Predictions of a model fitted to DFT for known or invented materials (not simulated directly)

formula, space group, system, functional, vacuum work function [eV]
LaMgAs, P-62m, (20-21) surface, ML-r2SCAN, 2.98